Compound	Space group	Theory	Electronic permittivity
cubic Ca₆TiO₈	Fm-3m	ML-HSE06	3.34
monoclinic Li₅Pa₁₀Ta₃Nb₂O₄₀	C2/c	ML-HSE06, on the structure from r2SCAN	4.54
monoclinic LiFe₂Br₆	C2/c	ML-r2SCAN+U+rVV10 and HSE06	3.64
monoclinic ZnMnSi₂O₆	C2/c	ML-HSE06	2.90